Machine-learning estimates for possibly hypothetical materials.

When the strontium indium phosphide Sr$_3$InP$_3$ (Pnma) is calculated with ML-r²SCAN and r²SCAN+rVV10, the ε$_{inf}$ is 7.90.
We ran ML-r²SCAN+rVV10 with HSE06 band edges on monolayer BiOCl on Cu(100) (remark: this method failed a lab check) and found that its Schottky barrier height for electrons is -0.37 eV.
When CaZnSeS (P3m1) (temperature: 300) is calculated with ML-r²SCAN+rVV10, the isotope-pure κ$_{ph}$ at room temperature, averaged over directions (BTE, r2SCAN) is 3.5 W/mK.
When a film of WB$_2$ on O-terminated diamond(001) is calculated with ML-r²SCAN with HSE06 band edges (remark: this method failed a lab check), the Schottky barrier height for electrons is 3.34 eV.
We ran ML-r²SCAN, quasi-harmonic to first order on the lutetium nickel selenide Lu$_2$Ni$_2$Se$_5$ (Pna2$_1$) and found that its α$_V$/3 at room temperature (r2SCAN) is 9.9 10⁻⁶/K.
When the rubidium zinc phosphide Rb$_2$Zn$_2$P$_3$ (C2/m) (at 300 K) is calculated with ML-r²SCAN+rVV10, the monoisotopic lattice thermal conductivity is 1.79 W/mK.
We ran ML-r²SCAN with HSE06's shift on amorphous Sb15Te62S23 (remark: a learned potential made the glass; this method failed a lab check) and found that its predicted Tauc band gap is 0.61 eV.
When the K-Sr-Cu-Rh compound K$_3$Sr$_4$Cu$_{29}$Rh$_2$ (P$\bar{3}$m1) is calculated with ML-r²SCAN+rVV10, the predicted band gap E$_g$ is 0.00 eV.
We ran ML-r²SCAN+rVV10 on amorphous In43Si27Ga17Sn13 oxide (remark: a learned potential made the glass) and found that its volumetric mass density is 5.34 g/cc.
When HfZn$_8$Ag$_5$Pd$_2$Rh (P3m1) is calculated with ML-r2SCAN, the predicted band gap E$_g$ is 0.00 eV.
We ran ML-r2SCAN on amorphous SiO$_2$/HfO$_2$ with a mixed-oxide dipole layer (75% Ge, 25% Ti) (remark: a learned potential made the glass; this method failed a lab check; the HfO2 is largely crystalline) and found that its Vth change is -0.070 V.
We ran ML-HSE06 on the magnesium vanadium oxide MgV$_4$O$_{10}$ (P2$_1$/m) and found that its ε$_{inf}$ is 4.26.
We ran ML-r2SCAN on a dilute solid solution of indium in body-centered cubic Nb and found that its impurity solution energy relative to its pure element is -0.33 eV.
We ran ML-r2SCAN on KMnCuAsTe (P3m1) and found that its predicted band gap E$_g$ is 0.00 eV.
When orthorhombic SiS$_2$(010) on a monoclinic Ni$_3$Sn$_4$(001) substrate is calculated with ML-r²SCAN+rVV10 (remark: this method failed a lab check), the interfacial work of separation is 0.33 J m-2.
We ran ML-r2SCAN on the Y-Co-Ga-Al compound Y$_3$CoGa$_2$Al$_9$ (P4/mmm) and found that its shear elastic modulus is 68 GPa.
We ran ML-r²SCAN+rVV10 with HSE06 band edges on the cubic CdF$_2$(111)/cubic GaAs(111)B interface, coincidence cell 3 and found that its valence band step from the substrate to the film is -4.73 eV.
We ran ML-r²SCAN with hybrid band edges on Ga$_{0.9}$Ti$_{0.1}$O$_{0.94}$N$_{0.4}$ on a Si substrate (remark: a learned potential made the glass; this method failed a lab check) and found that its conduction band offset (CBO, barrier for electrons) is -0.41 eV.
We ran ML-r2SCAN on the lanthanum cobalt nitride LaCoN$_3$ (P2$_1$/c) and found that its predicted band gap E$_g$ is 0.36 eV.
We ran ML-HSE06 + SOC on GaSb/Hg0.5Cd0.5Te on CdTe(001) (remark: this method failed a lab check) and found that its conduction band step from the first layer to the second layer is -0.14 eV.
We ran ML-r²SCAN with HSE06 band edges on Si$_\text{Zn}$ in Zn$_2$SiS$_2$ (P3m1) (in the growth that favours it most) (remark: further charges may be stable) and found that its formation energy (E$_F$ = E$_g$/2) is 1.69 eV.
When ZnGeSb$_2$ (I$\bar{4}$2d) is calculated with ML-r2SCAN, the static dielectric constant κ is 18.8.
We ran ML-r2SCAN on Pd with Rh in solid solution (750 K) and found that its intergranular segregation free energy is -0.11 eV.
We ran ML-r²SCAN+rVV10 on BaY$_6$Ge$_4$S$_5$ (P4/nmm) and found that its bulk modulus is 78 GPa.
We ran ML-HSE06 + SOC on the In$_{0.3125}$Ga$_{0.6875}$Sb/In$_{0.625}$Ga$_{0.375}$As$_{0.625}$Sb$_{0.375}$ heterojunction grown on AlAs$_{0.55}$Sb$_{0.45}$(001) (remark: this method failed a lab check) and found that its conduction band step from the first layer to the second layer is -0.57 eV.
When a FeCo$_4$SiB$_2$(1 1 1) slab (I4/mcm) is calculated with ML-r2SCAN, the vacuum work function is 4.67 eV.
When the silver scandium selenide AgScSe$_2$ (I$\bar{4}$2d) is calculated with ML-HSEsol, the static dielectric constant κ is 8.5.
When Pb(001) on top of N-terminated tungsten carbide-structured TaN(0001) is calculated with ML-r²SCAN+rVV10 (remark: this method failed a lab check), the interfacial work of separation is 1.66 J m-2.
We ran ML-HSE06 on Pm$_\text{Sr}$ in SrCN$_2$ (R$\bar{3}$m) (remark: further charges may be stable; 4f levels left out) and found that its (0/1+) charge transition level above the VBM is 4.00 eV.
We ran ML-r²SCAN+rVV10 with HSE06 band edges on the rhombohedral BaNiF$_6$(10$\bar{1}$0)/tetragonal ZrO$_2$(001) interface, coincidence cell 2 and found that its valence band step from the substrate to the film is -2.29 eV.
When Ir(111) on top of NaTaO$_3$(010) is calculated with ML-r²SCAN+rVV10 with HSE06 band edges, the Schottky barrier height for electrons is 0.99 eV.
We ran ML-r²SCAN+rVV10 on FeGe$_6$Sb$_2$As$_2$P (I$\bar{4}$3m) and found that its m$_h$* is 0.65 mₑ.